In place of calculations or measurements, all entries below give a machine-learned model's estimate of what the named method would yield. Some random noise has been added.

With exchange and correlation described by ML-r2SCAN, the work of separation (relaxed separated slabs minus the joined interface, per unit area, with the impurity on its preferred side) for tugarinovite-type MoO2(-101) covered first with a sheet density of 1.2e15 P atoms per cm² and then with Cu(111) (remark: not checked against measurements) is 0.3 J/m2.
Checked the ML-r2SCAN+rVV10 relaxed separation work for a layer of Cr(110) on a substrate of CaF2(111) (fluorite structure) with an amount of S equivalent to 0.44 ML sandwiched between them (remark: this method failed a lab check: a work of adhesion's change between two substrates) and got about 0.38 J/m².
The entry for the Pt(111)/lithium niobate-type LiNbO3(11-20) interface after the addition of 0.83 ML of F (remark: not checked against measurements) records the ML-r2SCAN relaxed work of separation as about 1.2 J/m².
For Ti-ended 211 MAX-type Ti2SC(0001) covered first with Mg at a dose of 8.1e14 cm^-2 and then with Ag(111) (remark: this method has passed no lab check, and failed one on pairs that react), the ML-r2SCAN+rVV10 relaxed adhesion energy (work per area to split the interface, minimized over which surface keeps the impurity) is 2.3 J/m2.
The value we adopt for the ML-r2SCAN+rVV10 relaxed work of separation (impurity left on the energetically preferred surface) of an overlayer of TiN(001) on FeSi-type CoSi(001) with 7.8 atoms of H per square nanometre at the buried interface (remark: this method has passed no lab check, and failed one on pairs that react) is 1.03 J/m2.
The ML-r2SCAN prediction for the interfacial work of separation of Pt(001) in contact with Fe2P-type Pd2Si(11-21) across an interface containing 3.8e14 Si atoms per square centimetre (remark: not checked against measurements) is about 2.7 J/m².
ML-r2SCAN+rVV10 relaxed separation work (lower of the values for leaving the impurity on the film or on the substrate) for the CuAu(101)-on-rock salt-type TaN(110) interface carrying F at 0.58 monolayer coverage (remark: this method has passed no lab check, and failed one on pairs that react): 0.4 J/m².
Based on ML-r2SCAN+rVV10, the work of separation (relaxed, with the impurity staying on whichever surface gives the lower energy) for Rh(111) in contact with LaScO3(001) (orthorhombic perovskite structure) across an interface containing H impurities at 9.7e14 cm⁻² (remark: this method failed a lab check: a work of adhesion's change between two substrates) is estimated at 1.3 J/m2.
The ML-r2SCAN result for the film-substrate work of separation (including relaxation, with the impurity remaining on the surface where it is more stable) of Al(001) on HfC(110) (rock salt structure) with 1 ML of S trapped beneath the film (remark: not checked against measurements) is 1.6 J/m².
Result for rock salt-type KCl(110) covered first with 4.5 H atoms per square nanometre and then with Cr(110) (remark: this method failed a lab check: a work of adhesion's change between two substrates), ML-r2SCAN+rVV10 level, relaxed interfacial work of separation: 0.46 J/m².
When the Pd(111)/baddeleyite-type ZrO2(111) boundary decorated with 4.0 atoms of O per square nanometre (remark: this method failed a lab check: a work of adhesion's change between two substrates) is treated with ML-r2SCAN+rVV10, the separation energy per unit area (after relaxation, impurity kept on the side that minimizes the energy) is 1.3 J/m2.
The predicted film-substrate work of separation (including relaxation, with the impurity remaining on the surface where it is more stable) for a layer of Rh(001) on a substrate of fluorite-type CaF2(111) with 0.40 ML of Cr sandwiched between them (remark: this method failed a lab check: a work of adhesion's change between two substrates), using ML-r2SCAN+rVV10, is about 1.1 J/m2.
We report the ML-r2SCAN work of separation (relaxed, with the impurity staying on whichever surface gives the lower energy) for TiAl(101) on Al-ended Ti2AlN(0001) (211 MAX structure) with 9.3e14 atoms/cm² of F where the two meet (remark: not checked against measurements) as 0.3 J/m².
